# Output of a DFT surrogate (not simulated directly)

formula & space group & theory & reflectance at 450 nm [%] \\
\hline
Sr6Rh2Sn & Immm & ML-r²SCAN & 46.1 \\